Estimated by a model fitted to DFT

formula; symmetry; system; functional; remark; result
Si; -; Sn–Mo defect pair (Sn_Si–Mo_Si); estimated hybrid DFT (HSE06); shallow levels aren't counted; double donor level (+/2+) above E_v 0.58 eV
m-ZrO2; -; C–Cl defect pair (C_i–Cl_O); ML-predicted hybrid DFT (HSE06); shallow levels aren't counted; transition level (2+/5+) above E_v 2.68 eV
MgO; Fm-3m; interstitial H next to interstitial Ni; surrogate hybrid DFT (HSE06); -; complex binding energy (Fermi energy at mid-gap, > 0 is attractive) -0.07 eV
GaN; -; vacancy–S defect pair (Va_N–S_N); ML-predicted hybrid DFT (HSE06); shallow levels aren't counted; double donor level (+/2+) below E_c 0.77 eV
zinc blende BN; -; Ta–Hf defect pair (Ta_B–Hf_B); ML-predicted hybrid DFT (HSE06); shallow levels aren't counted; double donor level (+/2+) above E_v 3.15 eV
HfZrO4; Pc; Si on Zr's site next to Ta on Hf's site, an ordered alloy; estimated hybrid DFT (HSE06); -; complex binding energy (Fermi energy at the conduction band edge, > 0 is attractive) -0.65 eV
anatase (TiO2); -; K on Ti's site next to Mo on Ti's site; ML-estimated hybrid DFT (HSE06); shallow levels aren't counted; double acceptor level (2-/-) above E_v 3.3 eV
wurtzite AlN; P63mc; P on N's site next to interstitial Al; ML-hybrid DFT (HSE06); shallow levels aren't counted; transition level (-/+) above E_v 5.14 eV
α-quartz SiO2; P3221; P on Si's site next to interstitial Cu; ML-hybrid DFT (HSE06); -; complex binding energy (Fermi energy at the conduction band edge, > 0 is attractive) 0.47 eV
beta-Ga2O3; C2/m; interstitial Co next to interstitial Ni; ML-hybrid DFT (HSE06); shallow levels aren't counted; triple donor level (2+/3+) above E_v 2.17 eV
molybdenite (MoS2); P6_3/mmc; F–B defect pair (F_S–B_Mo); ML-hybrid DFT (HSE06); shallow levels aren't counted; acceptor level (-/0) below E_c 1.15 eV
monoclinic HfO2; P2_1/c; Be–Ag defect pair (Be_i–Ag_Hf); estimated hybrid DFT (HSE06); shallow levels aren't counted; double donor level (+/2+) below E_c 5.41 eV
4H-SiC; -; H–In defect pair (H_i–In_C); ML-estimated hybrid DFT (HSE06); shallow levels aren't counted; donor level (0/+) above E_v 0.97 eV
cubic diamond (C); -; F–P defect pair (F_i–P_C); surrogate hybrid DFT (HSE06); -; complex binding energy (Fermi energy at the valence band edge, > 0 is attractive) 0.97 eV
zircon-type HfSiO4; -; Ga–C defect pair (Ga_Si–C_Si); ML-hybrid DFT (HSE06); -; complex binding energy (neutral pair from neutral constituents, > 0 is attractive) 0.92 eV
alpha-Al2O3; -; vanadium at an interstitial site complexed with C on the Al site; surrogate hybrid DFT (HSE06); -; complex binding energy ((C_Al–vanadium_i)[+] from C_Al[0] + vanadium_i[+], > 0 is attractive) 3.25 eV
YF3; Pnma; Hf migration by the interstitial mechanism, orthorhombic, charge +4; ML-predicted DFT (r2SCAN); -; migration barrier 2.39 eV
ZnSe; -; migration of the Co interstitial, singly negative; ML-predicted DFT (r2SCAN); -; migration barrier 0.62 eV
LaAlO3; R-3c; migration of the Si interstitial, rhombohedral, net charge 0; ML-DFT (r2SCAN); -; migration barrier 1.35 eV
bixbyite In2O3; Ia-3; Br on O's site next to Cu on In's site; ML-predicted hybrid DFT (HSE06); shallow levels aren't counted; acceptor level (-/0) above E_v 1.56 eV
SnO2; P4_2/mnm; migration of the Br interstitial, rutile, singly negative; ML-DFT (r2SCAN); -; migration barrier 0.34 eV
InP; -; Cl–Cl defect pair (Cl_P–Cl_P); ML-hybrid DFT (HSE06); shallow levels aren't counted; transition level (2+/4+) above E_v 0.38 eV
Si2N2O; Cmc2_1; Na–La defect pair (Na_Si–La_Si); estimated hybrid DFT (HSE06); -; complex binding energy ((La_Si–Na_Si)[0] from La_Si[0] + Na_Si[0], > 0 is attractive) 1.83 eV
La2O3; P-3m1; vanadium migration by the interstitial mechanism, hexagonal, charge +1; ML-DFT (r2SCAN); -; migration barrier 1.3 eV